Approximate values from a learned model (not first-principles results)

Task: estimate the ML-hybrid DFT (HSE06) result for cadmium selenide (space group I432, #211).
Answer: predicted VBM–CBM gap 1.56 eV

Q: What does ML-hybrid DFT (HSE06) give for C6H6LiNO4 (space group P21/c)?
A: The predicted VBM–CBM gap is 3.86 eV.

Q: What does ML-hybrid DFT (HSE06) give for KAg₅Cl₈ (space group P1̄, #2)?
A: The predicted VBM–CBM gap is 0.00 eV.

Task: estimate the ML-hybrid DFT (HSE06) result for LiSbSe₂ (space group P2/m, #10).
Answer: predicted VBM–CBM gap 0.82 eV

Task: estimate the ML-hybrid DFT (HSE06) result for Cd₂CaSnI₂ (space group C2/m, #12).
Answer: predicted VBM–CBM gap 0.77 eV

Task: estimate the ML-hybrid DFT (HSE06) result for Cs₂RbAs (space group P6₃/mmc, #194).
Answer: predicted VBM–CBM gap 0.49 eV

Q: What does ML-hybrid DFT (HSE06) give for Zr4SiC2 (space group P-42m)?
A: The predicted VBM–CBM gap is 0.00 eV.

Q: What does ML-hybrid DFT (HSE06) give for CuSc₁₆Ti₁₄N₂₈ (space group P2/m, #10)?
A: The predicted VBM–CBM gap is 0.00 eV.

Q: What does ML-hybrid DFT (HSE06) give for OGaIn (space group F4̄3m, #216)?
A: The predicted VBM–CBM gap is 0.00 eV.

Task: estimate the ML-hybrid DFT (HSE06) result for Hg2CdZnS4 (space group P21).
Answer: predicted VBM–CBM gap 1.48 eV

Task: estimate the ML-GW (G0W0@r2SCAN) result for Nb₁₆Sn₇SeO₅₆ (space group R3̄, #148).
Answer: predicted VBM–CBM gap 3.77 eV

Q: What does an ML model of an optimally tuned hybrid with spin-orbit coupling give for ZnGe2Pb2F12 (space group P-1)?
A: The predicted VBM–CBM gap is 7.32 eV.

Q: What does ML-hybrid DFT (HSE06) give for KBa(BF4)(SO4) (space group Pmmn)?
A: The predicted VBM–CBM gap is 8.15 eV.

Task: estimate the ML-hybrid DFT (HSE06) result for Cu₃Ta₇O₁₉ (space group P6₃, #173).
Answer: predicted VBM–CBM gap 2.82 eV

Q: What does ML-hybrid DFT (HSE06) give for Sc3Ta2Pt2Au3Sn5 (space group Imm2)?
A: The predicted VBM–CBM gap is 0.82 eV.

Task: estimate the ML-hybrid DFT (HSE06) result for Na₂BaUF₈ (space group Cmm2, #35).
Answer: predicted VBM–CBM gap 3.53 eV

Task: estimate the ML-hybrid DFT (HSE06) result for Sn₂GeCS₂O₁₄ (space group Pnma, #62).
Answer: predicted VBM–CBM gap 4.60 eV

Q: What does ML-GW (G0W0@r2SCAN) give for Mg6PdO8 (space group Fm-3m)?
A: The predicted VBM–CBM gap is 4.76 eV.

Q: What does ML-hybrid DFT (HSE06) give for GaSiAs (space group Imm2)?
A: The predicted VBM–CBM gap is 1.51 eV.

Task: estimate the ML-hybrid DFT (HSE06) result for Sr₃ScZn₂In₂Fe₂ (space group P1, #1).
Answer: predicted VBM–CBM gap 0.00 eV

Task: estimate the ML-hybrid DFT (HSE06) result for Ta₃CoGe₅C₂ (space group P6₃/mmc, #194).
Answer: predicted VBM–CBM gap 0.00 eV

Q: What does ML-hybrid DFT (HSE06) give for SiYSe₂ (space group R3m, #160)?
A: The predicted VBM–CBM gap is 0.06 eV.

Q: What does ML-hybrid DFT (HSE06) give for CdNiAlO₄ (space group C2/c, #15)?
A: The predicted VBM–CBM gap is 1.97 eV.

Task: estimate the ML-hybrid DFT (HSE06) result for FScN (space group P2/m, #10).
Answer: predicted VBM–CBM gap 2.46 eV

Q: What does ML-GW (G0W0@HSE06) give for InNbN₃ (space group R3̄, #148)?
A: The predicted VBM–CBM gap is 1.80 eV.

Q: What does ML-hybrid DFT (HSE06) give for Tl₂SbF₇ (space group P1̄, #2)?
A: The predicted VBM–CBM gap is 5.02 eV.

Task: estimate the ML-hybrid DFT (HSE06) result for Cs₂HfI₂Br₄ (space group C2/m, #12).
Answer: predicted VBM–CBM gap 3.69 eV

Q: What does ML-hybrid DFT (HSE06) give for Rb₂NaNp₂F₁₂ (space group R3̄, #148)?
A: The predicted VBM–CBM gap is 2.41 eV.

Task: estimate the ML-hybrid DFT (HSE06) result for KMnScSe3 (space group P-1).
Answer: predicted VBM–CBM gap 2.45 eV

Q: What does ML-DD-RSH-CAM with spin-orbit coupling give for AlSnTe₃ (space group R3̄, #148)?
A: The predicted VBM–CBM gap is 0.95 eV.

Task: estimate the ML-hybrid DFT (HSE06) result for AgRhSe2 (space group C2/m).
Answer: predicted VBM–CBM gap 0.72 eV

Task: estimate the ML-evGW0 result for Ra₆ZrS₆O₂ (space group Fm3̄m, #225).
Answer: predicted VBM–CBM gap 3.92 eV